Estimated by a model fitted to DFT

Task: estimate the ML-predicted HSE06 result for K on La's site next to Na on La's site in hexagonal La2O3 in P-3m1.
Answer: binding energy, neutral complex from neutral partners 1.02 eV

Task: estimate the ML-HSE06 result for the Lu_Si-Re_Si complex in orthorhombic Si2N2O.
Answer: energy lowering upon pairing, Lu_Si(-1) + Re_Si(+1) → Lu_Si–Re_Si(0) 1.04 eV

Q: What does surrogate HSE06 give for C on N's site next to interstitial Na in wurtzite AlN?
A: The binding energy (positive if they attract) (C_N(+1) + Na_i(+1) → C_N–Na_i(+2)) is -0.24 eV.

Task: estimate the estimated HSE06 result for As on the O sublattice directly beside Ni at an interstitial site in monoclinic ZrO2 in P21/c.
Answer: pair binding energy at total charge -1 0.75 eV

Q: What does ML-HSE06 give for a complex of Be substituting for Ga and one Na atom in place of a host Ga atom at nearest-neighbour separation in zinc-blende GaAs in F-43m?
A: The binding energy evaluated at the conduction band's bottom is -0.48 eV.

Q: What does ML-predicted HSE06 give for a nearest-neighbor pair of a Ti atom occupying a La site and S on the O site in rhombohedral LaAlO3?
A: The stabilization energy of the pair in S_O(0) + Ti_La(0) → S_O–Ti_La(0) is 0.75 eV.

Q: What does ML-HSE06 give for an interstitial H atom paired with Nb substituting for Hf at nearest-neighbour distance in polar orthorhombic HfO2?
A: The binding energy (positive if they attract) (Nb_Hf(-2) + H_i(-1) → Nb_Hf–H_i(-3)) is 0.29 eV.

Task: estimate the ML-estimated HSE06 result for a Mg_Ga substitution next to interstitial Cl in β-Ga2O3.
Answer: binding energy (positive if they attract) (between neutral defects) 2.91 eV

Task: estimate the ML-HSE06 result for Nb on Si's site next to P on O's site in alpha-quartz SiO2.
Answer: reaction energy gain for Nb_Si(+1) + P_O(0) → Nb_Si–P_O(+1) 1.09 eV

Task: estimate the ML-HSE06 result for one Be atom in an interstitial position next to the Zn-on-Ti substitution in antiferrodistortive SrTiO3.
Answer: pair binding energy at total charge 0 0.46 eV

Q: What does surrogate HSE06 give for a nearest-neighbor pair of a missing Si atom and a Se_Ge substitution in zinc-blende SiGe (an ordered alloy)?
A: The binding energy (positive if they attract) (between neutral defects) is 2.97 eV.

Task: estimate the ML-estimated HSE06 result for sodium in place of one zirconium atom next to sodium on the zirconium site in HfZrO4 in Pc (an ordered alloy).
Answer: binding energy (attraction positive) for Na_Zr(0) + Na_Zr(0) → Na_Zr–Na_Zr(0) 1.25 eV

Q: What does ML-predicted HSE06 give for one H atom in an interstitial position next to a single Sn atom replacing Hf in zircon-type HfSiO4?
A: The binding energy for all-neutral constituents is 1.52 eV.

Q: What does estimated HSE06 give for the nearest-neighbour configuration of S at a site normally held by O and N at a site normally held by O in θ-Al2O3 in C2/m?
A: The energy lowering upon pairing, N_O(+1) + S_O(+1) → N_O–S_O(+2) is 1.82 eV.

Q: What does estimated HSE06 give for the 1NN complex of the P-on-Ga substitution with a single Ta atom replacing Ga in In0.5Ga0.5As, with In and Ga in alternate (001) planes (the real alloy is mostly random)?
A: The binding energy with the Fermi level at the valence band's top is -0.71 eV.

Q: What does ML-HSE06 give for a nearest-neighbor pair of Mg replacing a Mo atom and Ba at a Mo site in bulk 2H-MoS2?
A: The binding energy (positive if they attract) (Ba_Mo(-1) + Mg_Mo(-1) → Ba_Mo–Mg_Mo(-2)) is 1.33 eV.

Task: estimate the surrogate HSE06 result for one O atom in an interstitial position and the Sr-on-In substitution side by side in cubic In2O3.
Answer: energy gain upon Sr_In(-1) + O_i(+1) → Sr_In–O_i(0) 1 eV

Task: estimate the ML-predicted HSE06 result for a nearest-neighbor pair of Sb replacing a Ge atom and a C atom occupying a Ge site in diamond-cubic Ge in Fd-3m.
Answer: binding energy for all-neutral constituents 0.06 eV

Task: estimate the estimated HSE06 result for Si at a site normally held by Ga with the V_O defect as its nearest neighbour in crystalline InGaZnO4, with Ga and Zn ordered in rows.
Answer: complex binding energy, Si_Ga(+1) + v_O(0) → Si_Ga–v_O(+1) -0.43 eV

Q: What does ML-predicted HSE06 give for a single N atom replacing Si and P substituting for C on neighbouring sites in 4H-SiC?
A: The binding energy (Fermi level at the conduction band's bottom) is 2.16 eV.

Q: What does ML-HSE06 give for the nearest-neighbour configuration of Ca at a site normally held by Sc and substitutional Cd on the Sc site in cubic Sc2O3 in Ia-3?
A: The binding energy for all-neutral constituents is 0.71 eV.

Q: What does estimated hybrid DFT (HSE06) give for a F dopant on a S site next to the vanadium interstitial in sphalerite (zinc sulphide)?
A: The binding energy (positive if they attract) (F_S(-1) + vanadium_i(+1) → F_S–vanadium_i(0)) is 1.66 eV.

Q: What does ML-HSE06 give for a single Sc atom replacing Si and interstitial Mn on neighbouring sites in β-Si3N4?
A: The binding energy in the neutral charge state is 3.67 eV.

Q: What does ML-HSE06 give for Na on Ga's site next to interstitial Na in zinc-blende GaP in F-43m?
A: The binding energy associated with Na_Ga(-1) + Na_i(+1) → Na_Ga–Na_i(0) is 0.76 eV.

Q: What does ML-HSE06 give for the Na_W-Nb_W pair in bulk 2H-WS2?
A: The pair binding energy (Na_W(-1) + Nb_W(-1) + h⁺ → Na_W–Nb_W(-1)) is 0.23 eV.

Task: estimate the ML-HSE06 result for C on the N sublattice immediately neighbouring Lu on the B sublattice in c-BN.
Answer: binding energy with pair and constituents neutral 0.67 eV

Q: What does ML-predicted HSE06 give for substitutional Al on the Ti site with Lu on the Ti sublattice as its nearest neighbour in anatase (TiO2)?
A: The binding energy in the neutral charge state is 0.73 eV.

Q: What does estimated HSE06 give for interstitial Ga beside a Li atom occupying a Ga site in wurtzite GaN?
A: The binding energy associated with Li_Ga(-2) + Ga_i(+3) → Li_Ga–Ga_i(+1) is 5.58 eV.

Q: What does ML-HSE06 give for a single Sb atom replacing Si directly beside the Li interstitial in diamond cubic Si in Fd-3m?
A: The energy released by the reaction Sb_Si(+1) + Li_i(+1) → Sb_Si–Li_i(+2) is -0.4 eV.

Q: What does ML-HSE06 give for the Li interstitial directly beside substitutional P on the In site in zinc-blende InP?
A: The defect-pair binding energy for P_In(0) + Li_i(+1) → P_In–Li_i(+1) is 0.46 eV.

Task: estimate the ML-predicted HSE06 result for the Sn_B-Zr_B complex in zinc-blende BAs.
Answer: energy lowering upon pairing, Sn_B(+1) + Zr_B(+1) → Sn_B–Zr_B(+2) -0.48 eV

Q: What does surrogate HSE06 give for a complex of the Mn_i defect and substitutional B on the Ge site at nearest-neighbour separation in quartz-type GeO2?
A: The binding energy for all-neutral constituents is 4.6 eV.